Machine-learning estimates, not calculations

When Si-vacancy-assisted migration of Si-site Bi in 4H-carborundum (P63mc) (q=-1) is calculated with ML-predicted HSE06 hybrid DFT, the migration barrier is 4.46 eV.

We ran ML-HSE06 hybrid DFT on O-vacancy-assisted migration of O-site As in rock-salt magnesium monoxide (Fm-3m) (q=+3) and found that its migration barrier is 2.74 eV.

When Ta migration by the interstitial mechanism in TiO2 (I41/amd) (anatase, charge +2) is calculated with ML-r2SCAN meta-GGA, the migration barrier is 1.63 eV.

We ran ML-estimated HSE06 hybrid DFT on Al hopping between interstitial positions in zinc-blende ZnTe (F-43m) (q=+3) and found that its migration barrier is 1.1 eV.

When Zr-vacancy-assisted migration of Zr-site Ba in tetragonal zirconium(IV) oxide (P42/nmc) (q=-6) is calculated with ML-predicted HSE06 hybrid DFT, the migration barrier is 3.14 eV.

When Sn-vacancy-assisted migration of Sn-site C in rutile tin(IV) oxide (P42/mnm) (q=-4) is calculated with ML-HSE06 hybrid DFT, the migration barrier is 2.55 eV.

When O hopping between interstitial positions in fcc aluminium (Fm-3m) is calculated with ML-estimated r2SCAN meta-GGA, the migration barrier is 0.85 eV.

When Au-vacancy-assisted migration of Au-site Ta in fcc gold (Fm-3m) is calculated with ML-r2SCAN meta-GGA, the migration barrier is 1.05 eV.